Hf4Co2In5 [Pbam] by ML-DFT (r2SCAN) -> K0 109 GPa
cubic GaSb(110) covered by face-centered cubic Au(111) by ML-r2SCAN+rVV10 with HSE06 band edges (remark: this method failed a lab check) -> Ec − EF at the interface 0.48 eV
VRuSe4 [Cm, #8] by ML-r2SCAN+rVV10 -> elastic shear modulus 23.7 GPa
lanthanum zirconium oxide pyrochlore, Zn_La by ML-r2SCAN with HSE06 band edges (remark: further charges may be stable) -> acceptor ionization energy (0/-1) 0.93 eV
non-crystalline La0.6Hf0.4O1.7 by ML-DFT (r2SCAN) (remark: a learned potential made the glass) -> low-frequency dielectric constant 23.2
La3YTe3Ir(110) surface [C2/m, #12] by ML-RPBE -> ΔE_Cl (RPBE) -2.21 eV
CuTaGe2(101) surface [P4/mmm, #123] by ML-DFT (r2SCAN) -> workfunction 4.54 eV
non-crystalline K0.4In0.34Sn0.1Te0.16 by ML-r2SCAN+rVV10 (remark: a learned potential made the glass) -> density 4.53 g cm⁻³
PbNiCuV5O15 [P-1, #2] by ML-hybrid DFT (HSE06) -> high-frequency relative permittivity 4.86
ZnPd2Tm [Fm-3m, #225] by ML-DFT (r2SCAN) -> K0 125 GPa
Au3La/HfO2 gate stack by ML-DFT (r2SCAN) (remark: a learned potential made the glass; this method failed a lab check) -> effective work function 3.61 eV
Zn4Cu5Ca2 [Fmmm, #69] by ML-DFT (r2SCAN) -> plasma energy ħω_p 5.13 eV
Ti-terminated CaTiO3(010) covered by Pd(111) by ML-r2SCAN+rVV10 (remark: this method failed a lab check) -> work of separation (WoS) 1.37 J/m²
CaCuCl3 [R-3, #148] by ML-r2SCAN+U+rVV10 -> K0 27.6 GPa
cubic Li2S(111)/cubic AlAs(111)B interface, lattice match 2 by ML-r2SCAN+rVV10 (remark: this method failed a lab check) -> work of interfacial separation 0.88 J/m²
Ga2Au3Ca [Cmcm, #63] by ML-DFT (r2SCAN) -> plasma energy ħω_p 4.27 eV
Ca4BaTe5 [I4/mmm, #139] by ML-r2SCAN+rVV10 -> elastic shear modulus 24.0 GPa
SiPF [Pc, #7] by ML-r2SCAN+rVV10 (remark: without LO-TO splitting) -> top zone-centre optical mode 728 1/cm
In2SiF6 [Fmmm, #69] by ML-hybrid DFT (HSE06) -> high-frequency relative permittivity 3.15
Zn2SiS4 [C2221, #20], absolute temperature 300 K by ML-r2SCAN+rVV10 -> isotope-pure lattice thermal conductivity (LTC) 11.1 W/(m K)
Bi2AsS2 [C2/m], Br on S's site by ML-hybrid DFT (HSE06) (remark: further charges may be stable) -> transition level ε(+1/0) measured from the VBM 0.63 eV
Ca3Cr2Cu2Ni7Mo3 [P63/mmc] by ML-DFT (r2SCAN) -> enthalpy of formation -0.01 eV per atom
NiZr/HfO2 gate stack, with 4.5 O/nm² at the interface by ML-DFT (r2SCAN) (remark: a learned potential made the glass; this method failed a lab check) -> effective work function 3.72 eV
Zn4Cd11CaS16 [I-42m, #121], V_Zn by ML-r2SCAN+rVV10 with HSE06 band edges (remark: further charges may be stable) -> transition level ε(+1/0) measured from the VBM 0.56 eV
Hf4Ti4Sn4S3O21 [Cm] by ML-DFT (r2SCAN) -> enthalpy of formation -2.77 eV per atom
SrMgSiSn2(201) surface [P4/mmm, #123] by ML-DFT (r2SCAN) -> workfunction 3.66 eV
In8Cd2Zn3ZrSr2Se21 [F-43m, #216] by ML-r2SCAN+rVV10 -> enthalpy of formation -0.93 eV per atom
ZnO(10−10) covered by Pt3Sn(111) by ML-r2SCAN+rVV10 with HSE06 band edges -> Ec − EF at the interface 0.49 eV
BiCa2F [P21/c, #14], F_Bi by ML-hybrid DFT (HSE06) (remark: further charges may be stable) -> transition level ε(+1/0) measured from the VBM 1.13 eV
ZrCe3N4(100) surface [Pm-3m, #221] by an ML model of the study of adsorption in HSE06+D4 (starting from r2SCAN's structures) -> adsorption energy ΔE_S calculated with HSE06+D4 -2.43 eV
manganese disulphide [C2/m, #12], V_Mn^0, Mn-rich regime by ML-DFT (r2SCAN) -> formation energy 4.46 eV
Sr0.5Pb0.5Zr0.75Sn0.25O3/Sr0.5Ba0.5HfO3, strained to PrScO3 (001) by an ML model of a dielectric-dependent hybrid + SOC (remark: this method failed a lab check) -> conduction band lineup (second layer measured from the first layer) 0.55 eV